Estimates, from a fitted model

Columns: ML-estimated fundamental gap [eV]; ML-estimated dielectric constant; ML-estimated compression modulus [GPa]
EuCuS2 | 1.66 14.1 73
CuYSe2 | 1.84 14.0 55
Eu2SnCu2Se5 | 1.34 13.9 46
Ru0.9Ir0.1Se2 | 0.79 20.4 150
Li4.58Al0.42TeO6 | 4.84 10.4 90
NdBiSe2O | 0.73 71 64
Rb9SbTe6 | 1.65 7.8 14
Mg0.5Cd0.5Se | 2.80 8.0 52